YMoN3 [Ama2, orthorhombic]
functional: ML-DFT (r2SCAN)
upper limit of the phonon spectrum: 986 cm-1

Ti5Si4 [I4/m, tetragonal]
functional: ML-DFT (r2SCAN)
upper limit of the phonon spectrum: 453 cm-1

Ca3MoO6 [R-3, rhombohedral]
functional: ML-DFT (r2SCAN)
upper limit of the phonon spectrum: 775 cm-1

KSb5O12 [R3m]
functional: ML-DFT (r2SCAN)
upper limit of the phonon spectrum: 851 cm-1

Nb4Ge3 [I4/mcm, tetragonal]
functional: ML-DFT (r2SCAN)
upper limit of the phonon spectrum: 309 cm-1

Mg2P2Se6 [R-3, rhombohedral]
functional: ML-r2SCAN+rVV10
upper limit of the phonon spectrum: 488 cm-1

Ba2MgIn2O6 [I4/mmm]
functional: ML-DFT (r2SCAN)
upper limit of the phonon spectrum: 695 cm-1

Lu4S3Br4O [P2_1, monoclinic]
functional: ML-r2SCAN+rVV10
upper limit of the phonon spectrum: 549 cm-1

KSmTe2 [R-3m, rhombohedral]
functional: ML-r2SCAN+rVV10
upper limit of the phonon spectrum: 170 cm-1

MnGe [P2_13, cubic]
functional: ML-DFT (r2SCAN)
upper limit of the phonon spectrum: 267 cm-1

Ba3TlRu2O9 [P6_3/mmc, hexagonal]
functional: ML-DFT (r2SCAN)
upper limit of the phonon spectrum: 775 cm-1

Tl2HfF6 [P-3m1]
functional: ML-DFT (r2SCAN)
upper limit of the phonon spectrum: 602 cm-1

TbScAs2O8 [I-4m2, tetragonal]
functional: ML-DFT (r2SCAN)
upper limit of the phonon spectrum: 959 cm-1

ordered Mg0.2Zn0.6Cd0.2Te [I4/m, tetragonal]
functional: ML-r2SCAN+rVV10
upper limit of the phonon spectrum: 281 cm-1

Nb3Se5Br7 [P21/m]
functional: ML-r2SCAN+rVV10
upper limit of the phonon spectrum: 360 cm-1

NaLaTe2 [Fd-3m]
functional: ML-r2SCAN+rVV10
upper limit of the phonon spectrum: 176 cm-1